amorphous In61Sn27Ni12 oxide
functional: ML-DFT (r2SCAN)
remark: a learned potential made the glass
static dielectric constant: 15.7

glassy cobalt-aluminum-silicon-hydrogen (28 at.% Co, 24 at.% Al, 29 at.% Si and 19 at.% H, mass density 2.419 g cm⁻³)
functional: ML-DFT (r2SCAN)
remark: a learned potential made the glass
static dielectric constant: 15.8

glassy germanium-silicon-antimony-sulfur (18 at.% Ge, 15 at.% Si, 25 at.% Sb and 42 at.% S)
functional: ML-DFT (r2SCAN)
remark: a learned potential made the glass
static dielectric constant: 14.5

glassy Sn27In5.2Ga2.4O65.4
functional: ML-DFT (r2SCAN)
remark: a learned potential made the glass
static dielectric constant: 14.7

melt-quenched amorphous gallium-indium-arsenic (46 at.% Ga, 33 at.% In and 21 at.% As)
functional: ML-DFT (r2SCAN)
remark: a learned potential made the glass
static dielectric constant: 23.2

amorphous La69Mg31 oxide
functional: ML-DFT (r2SCAN)
remark: a learned potential made the glass
static dielectric constant: 23.2

glassy GaSe4
functional: ML-DFT (r2SCAN)
remark: a learned potential made the glass
static dielectric constant: 10.9

amorphous Ga38Zn27Si25In10 oxide
functional: ML-DFT (r2SCAN)
remark: a learned potential made the glass
static dielectric constant: 9.8

amorphous Y65Cu35 oxide
functional: ML-DFT (r2SCAN)
remark: a learned potential made the glass
static dielectric constant: 17.7

amorphous Ti62C38 oxide
functional: ML-DFT (r2SCAN)
remark: a learned potential made the glass
static dielectric constant: 17.0

glassy Zn32.1In8.6Mg7.2O52.2
functional: ML-DFT (r2SCAN)
remark: a learned potential made the glass
static dielectric constant: 12.6

glassy Sn22.7Al7.1In5.7O64.5
functional: ML-DFT (r2SCAN)
remark: a learned potential made the glass
static dielectric constant: 13.9

amorphous W53In47 oxide
functional: ML-DFT (r2SCAN)
remark: a learned potential made the glass
static dielectric constant: 12.5

glassy SiC0.321N0.566 (mass density 2.745 g cm⁻³)
functional: ML-DFT (r2SCAN)
remark: a learned potential made the glass
static dielectric constant: 11.6

glassy antimony-selenium-sulfur (46 at.% Sb, 41 at.% Se and 13 at.% S)
functional: ML-DFT (r2SCAN)
remark: a learned potential made the glass
static dielectric constant: 28.3

amorphous Al58Lu32Si10 oxynitride with 33% N
functional: ML-DFT (r2SCAN)
remark: a learned potential made the glass
static dielectric constant: 11.6

glassy Zn22.2B22.2O55.6
functional: ML-DFT (r2SCAN)
remark: a learned potential made the glass
static dielectric constant: 8.2

glassy Zr16.7La12.2Ta4.5Lu1.4O65.2
functional: ML-DFT (r2SCAN)
remark: a learned potential made the glass
static dielectric constant: 23.5

glassy Hf11.3Nb11Al9.3Sc1.7O66.7
functional: ML-DFT (r2SCAN)
remark: a learned potential made the glass
static dielectric constant: 17.2

glassy Hf24.2Sr13.6O62.1
functional: ML-DFT (r2SCAN)
remark: a learned potential made the glass
static dielectric constant: 15.9

glassy Ti28.5La5.8O65.7
functional: ML-DFT (r2SCAN)
remark: a learned potential made the glass
static dielectric constant: 30.6

glassy Si21.7B4.3Ti3.7P3.7O66.6
functional: ML-DFT (r2SCAN)
remark: a learned potential made the glass
static dielectric constant: 4.47

amorphous Ge92Mg8 oxynitride with 6% N
functional: ML-DFT (r2SCAN)
remark: a learned potential made the glass
static dielectric constant: 6.87

amorphous Ti38H38N24 at 2.117 g/cm³
functional: ML-DFT (r2SCAN)
remark: a learned potential made the glass
static dielectric constant: 17.6